Formula & Method & Result \\
\hline
ScAl$_{3}$(111) (Pm$\bar{3}$m) covered by Er(0001) (P6$_{3}$/mmc), fit 2 & ML-r²SCAN+rVV10 & work function difference (Er minus ScAl$_{3}$) -0.96 eV \\
Fddd TiSi2(111) on Fd-3m YRh2(111) & ML-r²SCAN+rVV10 & work function difference (TiSi$_{2}$ minus YRh$_{2}$) 1.13 eV \\
Fm-3m Pd(111) on I41/amd Sn(101) & ML-r²SCAN+rVV10 & work function difference (Pd minus Sn) 1.08 eV \\
Cr$_{3}$C$_{2}$(001) (Pnma) covered by LaZn$_{5}$(10$\bar{1}$0) (P6/mmm) & ML-r²SCAN+rVV10 & work function difference (LaZn$_{5}$ minus Cr$_{3}$C$_{2}$) -0.70 eV \\